Estimated by a model fitted to DFT

compound, method, remark, interfacial work of separation [J m-2]
La₂O₃(0001)/Cu₃Au(111) interface, surrogate r2SCAN+rVV10, this method failed a lab check: a work of adhesion's change between two substrates, 0.89
P21/m TaS3(10-1) on P4/mmm TiAl(001), surrogate r2SCAN+rVV10, -, 3.48
pyrite CuS₂(110) on top of tetragonal Pd₄Se(100), surrogate r2SCAN+rVV10, -, 2.48
Pm-3m VRh3(100) on P4/mmm MnPd(110), surrogate r2SCAN+rVV10, -, 4.19
cubic MgPd(100) on top of face-centered cubic Rh(110), surrogate r2SCAN+rVV10, -, 3.43
Ca(111) on Si-ended Mo3Si(110) (A15 structure), surrogate r2SCAN+rVV10, "this method has passed no lab check, and failed one on pairs that react", 2.41
Pm-3m FeCo(110) on P-3m1 Mg3Sb2(10-11), surrogate r2SCAN+rVV10, this method failed a lab check: work of separation, 1.86
rhombohedral SrSn₂As₂(0001) on top of K2NiF4-type Ba₂ZrS₄(001), surrogate r2SCAN+rVV10, this method failed a lab check: work of separation, 0.36
P6/mmm ZrB2(0001) on Pm-3n V3Si(111), surrogate r2SCAN+rVV10, -, 5.86
tetragonal LaOBr(001) on top of triclinic HfZrO₄(001) [baddeleyite (001)], surrogate r2SCAN+rVV10, -, 0.27
P21/c MoO2(10-1) on F-43m ZnTe(110), surrogate r2SCAN+rVV10, this method failed a lab check: work of separation, 0.32
Im-3m V(111) on Fm-3m Cs2PtCl6(100), surrogate r2SCAN+rVV10, this method failed a lab check: work of separation, 0.62